Bi3InSn2Se8 [C2/m], As on Sn's site
functional: ML-HSE
remark: further charges may be stable
(+1/0) thermodynamic transition level above the valence band edge: 0.6 eV

Y2(CO3)3 [I213, cubic], lithium interstitial (Li_i)
functional: ML-HSE
remark: further charges may be stable
(+1/0) thermodynamic transition level above the valence band edge: 6.1 eV

Al4C2SeTe [I-4, tetragonal], tellurium monovacancy (V_Te)
functional: ML-r²SCAN with HSE06 band edges
remark: further charges may be stable
(+1/0) thermodynamic transition level above the valence band edge: 1.4 eV

AgCuZnSnTe4 [I-4], Mg on Cu's site
functional: ML-r²SCAN+rVV10 with HSE06 band edges
remark: further charges may be stable
(+1/0) thermodynamic transition level above the valence band edge: 0.4 eV

AlSi3N [Cc, monoclinic], oxygen incorporated on the nitrogen sublattice (O_N)
functional: ML-DD-RSH-CAM
remark: further charges may be stable
(+1/0) thermodynamic transition level above the valence band edge: 1.2 eV

ZnGa2O4 [Fd-3m], Cl on O's site
functional: ML-r²SCAN with HSE06 band edges
remark: further charges may be stable
(+1/0) thermodynamic transition level above the valence band edge: 4.4 eV

Li2Pt(IO3)6 [P3, trigonal], hydrogen interstitial (H_i)
functional: ML-HSE
remark: further charges may be stable
(+1/0) thermodynamic transition level above the valence band edge: 2.4 eV

Cu2MgSiSe2S2 [Fmm2, orthorhombic], aluminum incorporated on the magnesium sublattice (Al_Mg)
functional: ML-DD-RSH-CAM
remark: further charges may be stable
(+1/0) thermodynamic transition level above the valence band edge: 2.5 eV